Estimated by a model fitted to DFT

1. SnO (P4/nmm), Be atom at an interstitial site carrying total charge +2, tetragonal: estimated r2SCAN migration barrier 0.72 eV
2. SiC (F-43m), Ta on C moving with a neighbouring V_C with charge -2, 3C: ML-predicted HSE06 kinetic barrier to long-range diffusion 4.2 eV
3. bixbyite In2O3, substitutional Be on the In site paired with a single Be atom replacing In at nearest-neighbour distance: ML-predicted HSE06 binding energy with the Fermi level at the conduction band's bottom -0.27 eV
4. Sc2O3, +1 state of diffusing Br interstitials, bixbyite: ML-predicted r2SCAN diffusion barrier 1.54 eV
5. crystalline InGaZnO4, with Ga and Zn ordered in rows, O_In-Y_In pair: ML-estimated HSE06 pair binding energy (O_In(+1) + Y_In(0) → O_In–Y_In(+1)) 0.49 eV
6. HfO2 (Pca21), first-neighbour pair formed by the Zr-on-Hf substitution and Nb on the Hf sublattice: ML-predicted HSE06 binding energy associated with Nb_Hf(-3) + Zr_Hf(-1) → Nb_Hf–Zr_Hf(-4) 0 eV
7. orthorhombic NiSi, O_Ni bound to a nearest-neighbour Ni vacancy: estimated r2SCAN migration energy 1.89 eV
8. low quartz (SiO2), interstitial Be paired with an extra, interstitial Cu atom: estimated HSE06 charge-neutral pair binding energy 1.27 eV
9. anatase (TiO2), Sn on Ti's site next to interstitial Li: estimated HSE06 binding energy for Sn_Ti(0) + Li_i(+1) → Sn_Ti–Li_i(+1) 0 eV
10. monoclinic ZrO2, La_Zr-O_i complex: estimated HSE06 binding energy for all-neutral constituents 1.01 eV
11. HfSiO4, -2 state of interstitial Ar atoms, zircon-type: ML-r2SCAN activation energy for migration 0.63 eV
12. wurtzite ZnO (P63mc), interstitial Zn next to Ca substituting for Zn: ML-estimated HSE06 binding energy (attraction positive) for Ca_Zn(0) + Zn_i(+2) → Ca_Zn–Zn_i(+2) 0.46 eV
13. β-Si3N4, Zr substituting for Si beside La at a Si site: ML-predicted HSE06 binding energy (Fermi level at the valence band's top) 0.51 eV
14. rhombohedral LaAlO3 (R-3c), Ni_i defect next to the H_i defect: estimated HSE06 (remark: shallow levels aren't counted) transition level for +1/-1 relative to the VBM 4.3 eV
15. zinc-blende GaAs, Ga_As-Mg_Ga complex: ML-HSE06 (remark: shallow levels aren't counted) transition level above valence band (+1/0) 0.13 eV
16. silicon, Cu interstitial beside Te in place of one Si atom: ML-predicted HSE06 binding energy (positive if they attract) (Te_Si(0) + Cu_i(+1) → Te_Si–Cu_i(+1)) 0.59 eV
17. θ-Al2O3, Sb-on-Al substitution as a nearest neighbour of a vacancy left by a missing O atom: ML-predicted HSE06 (remark: shallow levels aren't counted) transition level above valence band (+1/0) 4.14 eV
18. cubic CeO2, La_Ce substitutional defect next to the Fe-on-Ce substitution: estimated HSE06 (remark: shallow levels aren't counted) position of the -2/-3 level above the VBM 2.66 eV
19. HfZrO4 (Pc), complex of substitutional beryllium on the hafnium sublattice and an iron atom occupying a hafnium site, an ordered alloy: ML-predicted HSE06 pair binding energy (Be_Hf(-2) + Fe_Hf(-1) → Be_Hf–Fe_Hf(-3)) -0.06 eV
20. ZrN, Sc on Zr moving with a neighbouring V_Zr, rock-salt: ML-r2SCAN diffusion barrier 4.01 eV
21. Si2N2O (Cmc21), S on O's site next to a vacancy of O: ML-estimated HSE06 E_B (neutral) 0.25 eV
22. ZnTe, vacancy-mediated Re_Zn (V_Zn partner) with charge -2, zinc-blende: ML-estimated HSE06 migration barrier 1.75 eV
23. alpha-GaN, nearest-neighbour configuration of the Sn-on-Ga substitution and an interstitial Li atom: ML-estimated HSE06 (remark: shallow levels aren't counted) transition level below conduction band (+2/0) 0.16 eV
24. garnet Y3Al5O12, W_int carrying total charge +2: ML-r2SCAN diffusion barrier 1.44 eV